compound	symmetry	functional	remark	estimated bandgap [eV]
SmYTlInHgS₆	#62	ML-HSE06	4f levels left out	2.0
RbLiF₂	#15	ML-HSE06	-	8.5